According to ML-r2SCAN, Mg4Pd3Zn (P4/mmm) has a B_0 of 89 GPa.
At the ML-r2SCAN level, Gd₈Lu₇IrO₂₄ (P-1, triclinic) shows a B_0 of 163 GPa.
At the ML-r2SCAN level, Ba₆Sn₅TiO₁₈ (C2/m, monoclinic) shows a B_0 of 162 GPa.
At the ML-r2SCAN level, Zr₂Ti₂₂SeO₅₁ (Pnna, orthorhombic) shows a B_0 of 198 GPa.